Cr on Zn's site in ZnGeAsP (Cc) was studied in ML-hybrid DFT (HSE06) (remark: further charges may be stable), where its acceptor ionization energy (0/-1) equals 1.08 eV.